Machine-learning estimates, not calculations

P213 PtAl(111) on R-3m Ba2NF(01-12)
functional: surrogate r²SCAN+rVV10
remark: this method failed a lab check: work of separation
separation work: 1.53 J/m²

ZnGeN₂(010)/CaZnF₄(001)
functional: surrogate r²SCAN+rVV10
separation work: 1.94 J/m²

V₃Si(110)/Ca₃BiN(110)
functional: surrogate r²SCAN+rVV10
remark: this method failed a lab check: work of separation
separation work: 2.58 J/m²

P63/mcm Zr5Ge3(10-10) on P4/nmm SrTiN2(001)
functional: surrogate r²SCAN+rVV10
remark: this method failed a lab check: work of separation
separation work: 1.81 J/m²

Ti₂GaN(0001)/Zr₃GeO₈(101)
functional: surrogate r²SCAN+rVV10
remark: this method failed a lab check: work of separation
separation work: 3.35 J/m²

orthorhombic BaTiO₃(010)/Sc₂Te₃(001)
functional: surrogate r²SCAN+rVV10
separation work: 1.23 J/m²

Pmmn TaNi3(010) on P4/nmm BiOCl(001)
functional: surrogate r²SCAN+rVV10
remark: this method failed a lab check: work of separation
separation work: 1.04 J/m²

Hf(0001)/polar orthorhombic hafnia-type ZrO₂(110) interface
functional: surrogate r²SCAN+rVV10
remark: this method failed a lab check: a work of adhesion's change between two substrates
ideal work of separation (W_sep): 2.41 J/m²

Ba₃GeO(010)/Cs₂ZrCl₆(100)
functional: surrogate r²SCAN+rVV10
separation work: 0.66 J/m²

Bi₂SiO₅(110)/LaBO₃(100)
functional: surrogate r²SCAN+rVV10
separation work: 1.01 J/m²

Mo₅Si₃(101)/Te₂O₅(001)
functional: surrogate r²SCAN+rVV10
remark: this method failed a lab check: work of separation
separation work: 2.36 J/m²

I41/amd YSi2(103) on Pmn21 AgCu2PS4(110)
functional: surrogate r²SCAN+rVV10
remark: this method failed a lab check: work of separation
separation work: 0.81 J/m²